Calculated results with some random noise added

1. beta-SiC, B occupying one Si site next to the V_Si defect: approximate HSE06 (remark: B_Si–v_Si can rearrange into a lower defect; v_Si can rearrange into a lower defect) complex binding energy for total charge -1 0.01 eV
2. wurtzite GaN, C on N's site next to Mg on Ga's site: approximate HSE06 thermodynamic +2/-1 level above the valence band 0.75 eV
3. In0.5Ga0.5As, with In and Ga in alternate (001) planes (the real alloy is mostly random), S_As-H_i complex: approximate HSE06 +2/0 ionization level above the VBM 0.48 eV
4. monoclinic HfO2 (P21/c), Ca_Hf substitution next to interstitial hydrogen: approximate HSE06 (remark: the host may rearrange around Ca_Hf(0)) binding energy in the neutral charge state 4.58 eV
5. bixbyite In2O3 (Ia-3), vacancy of In next to a vacancy of O: approximate HSE06 (remark: the host may rearrange around v_In–v_O(+2)) energy released by the reaction v_In(0) + v_O(+2) → v_In–v_O(+2) 1.57 eV
6. BN (F-43m), Be on B's site next to a vacancy of B: approximate HSE06 (remark: Be_B–v_B can rearrange into a lower defect) binding energy of the pair in charge state 0 0.88 eV
7. rutile GeO2, 1NN complex of an extra H atom between lattice sites with H at an interstitial site: approximate HSE06 complex binding energy for total charge +2 -0.29 eV
8. Hf0.5Zr0.5O2 in hafnia's polar orthorhombic form, with Hf and Zr in alternate (001) planes, La on Hf's site next to Ti on Hf's site: approximate HSE06 transition level above valence band (0/-1) 0.8 eV
9. zircon, ZrSiO4, vacancy of Si next to interstitial H: approximate HSE06 (remark: v_Si can rearrange into a lower defect) binding energy with the Fermi level at mid-gap 3.1 eV
10. C (Fd-3m), 1NN complex of the B_C substitutional defect with substitutional O on the C site: approximate HSE06 location of ε(+1/0) above the valence band edge 1.26 eV
11. α-Al2O3, H atom at an interstitial site beside Si substituting for Al: approximate HSE06 charge-conserving binding energy for Si_Al(+1) + H_i(+1) → Si_Al–H_i(+2) -0.36 eV
12. 2H-AlN, complex of substitutional B on the Al sublattice and Si substituting for Al: approximate HSE06 Fermi-level-dependent binding energy at the valence band's top -0.32 eV